Task: estimate the ML-r2SCAN meta-GGA result for Ba<sub>5</sub>Zn<sub>2</sub>Au (I4/mcm, no. 140).
Answer: states at the Fermi level 0.88 per eV per atom

Task: estimate the ML-r2SCAN meta-GGA result for In4GaSn (Imma).
Answer: states at the Fermi level 0.436 per eV per atom

Task: estimate the ML-r2SCAN meta-GGA result for SrTiAl<sub>2</sub>Ge<sub>2</sub> (P-6, no. 174).
Answer: states at the Fermi level 0.328 per eV per atom

Task: estimate the ML-r2SCAN+rVV10 result for Rb<sub>8</sub>PaO<sub>6</sub> (R-3, no. 148).
Answer: states at the Fermi level 0.115 per eV per atom